a-Al29.4Si7.6Ti1.1O61.8
functional: ML-r2SCAN+rVV10
remark: a learned potential made the glass
mass density: 3.02 g/cm3